Estimated by a model fitted to DFT

Task: estimate the ML-HSE06 result for the first-neighbour pair formed by Ba occupying one Ga site and the O_i defect in β-Ga2O3.
Answer: equilibrium binding energy at mid-gap 0.6 eV

Task: estimate the estimated HSE06 result for the nearest-neighbour configuration of one F atom in an interstitial position and an extra Cu atom between lattice sites in baddeleyite (ZrO2).
Answer: binding energy with the Fermi level at the host's own trapped hole's level -0.14 eV

Task: estimate the ML-predicted HSE06 result for the 1NN complex of Re substituting for Si with the As_Si substitutional defect in 4H-SiC.
Answer: binding energy (positive if they attract) (As_Si(+1) + Re_Si(0) → As_Si–Re_Si(+1)) 0.08 eV

Task: estimate the ML-estimated HSE06 result for a complex of substitutional Te on the O site and substitutional Ta on the Hf site at nearest-neighbour separation in monoclinic HfO2.
Answer: binding energy (positive if they attract) (Ta_Hf(+1) + Te_O(+2) → Ta_Hf–Te_O(+3)) -0.13 eV

Q: What does surrogate HSE06 give for Re substituting for In directly beside one S atom in place of a host O atom in bixbyite In2O3?
A: The energy lowering upon pairing, Re_In(+3) + S_O(0) → Re_In–S_O(+3) is 0.03 eV.

Task: estimate the ML-HSE06 result for an interstitial vanadium atom complexed with an interstitial vanadium atom in Si-I.
Answer: E_bind (vanadium_i[+1] + vanadium_i[+1] ⇌ (vanadium_i–vanadium_i)[+2], isolated defects minus complex) 0.7 eV

Q: What does ML-HSE06 give for a potassium atom at an interstitial site beside boron replacing an indium atom in InGaZnO4 [P2/m] (an ordered alloy)?
A: The binding energy (positive if they attract) (between neutral defects) is 0.52 eV.

Task: estimate the ML-estimated HSE06 result for C on O's site next to a vacancy of Si in α-quartz SiO2.
Answer: pair binding energy (C_O(-1) + v_Si(-2) → C_O–v_Si(-3)) 3.58 eV

Q: What does ML-predicted HSE06 give for a complex of silicon substituting for molybdenum and zirconium at a molybdenum site in bulk 2H-MoS2?
A: The charge-conserving binding energy for Si_Mo(0) + Zr_Mo(-2) → Si_Mo–Zr_Mo(-2) is 0.26 eV.

Task: estimate the surrogate HSE06 result for a niobium atom occupying a cerium site beside aluminum at a cerium site in ceria (CeO2) [Fm-3m].
Answer: binding energy (positive if they attract) (Al_Ce(+1) + Nb_Ce(+1) → Al_Ce–Nb_Ce(+2)) 0.47 eV

Task: estimate the ML-HSE06 result for Ag on the Al site next to substitutional S on the N sublattice in wurtzite AlN [P63mc].
Answer: binding energy (positive if they attract) (Ag_Al(-2) + S_N(+1) → Ag_Al–S_N(-1)) 1.68 eV

Task: estimate the ML-predicted HSE06 result for a nearest-neighbor pair of a lithium interstitial and carbon replacing a gallium atom in wurtzite GaN [P63mc].
Answer: binding energy (positive if they attract) (Fermi level at the valence band's top) 0.16 eV